1. Ti4Si6NiIr7 (Im-3m, no. 229), (310)-oriented surface: ML-r2SCAN surface energy σ 2.06 J/m2